Estimates, from a fitted model

Columns: ML-estimated resistivity ρ [microhm-centimetres]; ML-estimated bulk modulus [gigapascals]
Ta6Ni16As7 is 230 198
Ca2Pd (P6/mmm, No. 191) is 15 40.5
Sr2AgAlGe2 is 100 51
P4Pd7 is 48 151
V0.06Ir0.94 is 11 344
Ca2Zn3Cu9Sb7 is 45 74
CaMgLi is 12 23.3
As2Co2Mg0.2Sr0.8 is 64 67